Neural-network predictions (not calculations).

1L MoSSe (S side down) supported on V (110) | ML-r2SCAN+rVV10 with HSE06 band edges (remark: this method failed a lab check) | electron injection barrier: 0.8 eV
monolayer MoS2 on Sb(0001) | ML-r2SCAN+rVV10 with HSE06 band edges (remark: this method failed a lab check) | electron injection barrier: 0.2 eV